| Crystal | Space group | Theory | Result |
|---|---|---|---|
| triclinic SnRuF6 | P-1 | ML-DFT-r2SCAN | hole density-of-states effective mass 11.2 mₑ |
| tetragonal V2WRu | P4/mmm | ML-DFT-r2SCAN | resistivity–mean free path product (ρλ) 12.7 ×10⁻¹⁶ Ω m² |
| Ca2PdPt3Sb4 | P-4m2 | ML-DFT-r2SCAN | daylight transmittance of a 10 nm film 45.9 % |
| Ta2O5 (111) (C2/c)/ZrGeTe4 (010) (Cmc2_1) | - | ML-r²SCAN+rVV10 | interface dipole 0.37 eV |